These calculated values have been blurred a little, so none is exact

compound, system, functional, pair binding energy at total charge 0 [eV]
rhombohedral LaAlO3, N_O-Si_Al complex, approximate HSE06, 0.6